ZnO(10-10) contacted by PtBi was studied in ML-r²SCAN with HSE06 band edges (remark: this method failed a lab check), where its n-type barrier height equals 0.16 eV. Within ML-r²SCAN with HSE06 band edges, AlGaN2(10-10) contacted by BaSi (remark: this method failed a lab check) is found to have an n-type barrier height of 1.68 eV. O-terminated diamond(001) contacted by ZrNi3 was studied in ML-r²SCAN with HSE06 band edges (remark: this method failed a lab check), where its n-type barrier height equals 3.55 eV. GaP(001) contacted by TaB was studied in ML-r²SCAN with HSE06 band edges (remark: this method failed a lab check), where its n-type barrier height equals 1.12 eV.